ML estimates for possibly hypothetical materials.

Formula & Space group & Functional & Remark & Result \\
\hline
La$_2$Y$_2$Cl & P6$_3$/mmc, hexagonal & ML-r2SCAN+rVV10 & - & bulk modulus B 38.8 GPa \\
Ti$_2$SbP & P6$_3$/mmc, hexagonal & ML-PBEsol + spin-orbit coupling & - & room-temperature resistivity 30.4 uOhm cm \\
KZnAs & P$\bar{6}$m2, hexagonal & ML-r2SCAN+rVV10 & without LO-TO splitting & top zone-centre optical mode 241 cm^-1 \\
germanium-arsenic-sulfur glass (13 at.% Ge, 17 at.% As and 70 at.% S) & - & ML-r2SCAN+D3 & a learned potential made the glass & ΔE$_f$ -0.12 eV atom⁻¹ \\
Zr$_2$Ag$_9$Pt$_9$Rh$_2$ & P2$_1$/c, monoclinic & ML-r2SCAN & - & rigidity modulus 56 GPa \\
Sc$_{17}$FeY$_{36}$ (10$\bar{1}$4) & R$\bar{3}$m, rhombohedral & ML-r2SCAN & - & E$_{surf}$ 1.15 J/m^2 \\
Re$_3$Pd (111) & Pm$\bar{3}$m, cubic & ML-r2SCAN & - & electron work function 5.14 eV \\
SrV$_2$O$_6$ & P4$_2$/mnm, tetragonal & ML-r2SCAN+U & - & rigidity modulus 56 GPa \\
Co with I in solid solution (700 K) & - & ML-r2SCAN & - & Gibbs free energy of grain boundary segregation -1.26 eV \\
Si$_{34.3}$Ba$_{3.8}$O$_{40.8}$N$_{21}$ glass & - & ML-r2SCAN & a learned potential made the glass & zero-frequency dielectric constant 6.68 \\
Cs3Sc2Cl9 & P-1 & ML-r2SCAN & - & predicted band gap 4.22 eV \\
NiTa$_4$Nb$_4$O$_{21}$ & P2/c, monoclinic & ML-HSE06 & - & predicted band gap 3.92 eV \\
junction between Ge$_{0.3125}$Si$_{0.6875}$ and Ge$_{0.21875}$Si$_{0.78125}$ on a (001) Ge substrate & - & ML-HSE06 + spin-orbit coupling & this method failed a lab check & CBO (Si$_{0.78125}$Ge$_{0.21875}$ − Si$_{0.6875}$Ge$_{0.3125}$) -0.09 eV \\
BaAt$_2$ & Pnna, orthorhombic & an ML model of a calculation of effective masses (r2SCAN on HSE06's structure, without spin-orbit coupling) & - & average hole effective mass 1.15 m0 \\
BaGaSnH & P3m1, trigonal & ML-r2SCAN & - & rigidity modulus 33.5 GPa \\
Ti$_4$FeW$_3$ & P6$_3$/mmc, hexagonal & ML-r2SCAN, quasi-harmonic to first order & - & α$_V$/3 at 300 K (r2SCAN) 6.7 ppm/K \\